# ML estimates for known or invented materials (not simulated directly)

We ran an ML model of a dielectric-dependent hybrid with spin–orbit coupling on the β-Al1.25In0.5Ga0.25O3/β-In0.5Al0.5GaO3 heterojunction on a (−201) β-Al0.25In1.75O3 substrate (remark: this method failed a lab check) and found that its hole barrier from the first layer into the second is -0.3 eV.